Estimates, from a fitted model

Columns: ML-estimated bulk modulus [gigapascals]; ML-estimated Debye temperature θ_D [kelvin]; ML-estimated highest phonon frequency [meV]; ML-estimated mean atomic volume [Å³]
Mg8W | 49.6, 330, 37.6, 21.8
Na2OsTe4 | 23.4, 141, 28.8, 29.4
SbSe | 39.8, 191, 24.7, 27.4
CaMnSe3 | 47.7, 240, 31.8, 23.5
Er(HS)3 | 38.2, 288, 291, 15.22
Y2Zr2O7 | 167, 582, 96.9, 13.08
Fe4Co3H15S18N5 | 31.0, 306, 239, 14.88
ReRuOFe | 263, 341, 52.6, 12.15
CrTe4 | 34.9, 167, 27.6, 28.6
CdBiSeO | 65, 187, 48.7, 20.8
MoN2 | 333, 745, 119, 9.72
Ti0.25Cr0.75B2 (#191) | 233, 1001, 120, 7.93
Rb4TiO4 | 34.2, 211, 86.6, 21.8
Y2Fe12P7 | 164, 493, 55.1, 12.61
MoH14C14Br3 | 9.7, 217, 394, 11.85
SrY2Al2S7 | 55, 320, 57.3, 22.6